Surrogate-model predictions

ML-predicted r²SCAN+rVV10 run on cubic LaMg2 (100)/cubic TmIn3 (110) interface finished: work of separation W_sep = 2.06 J/m2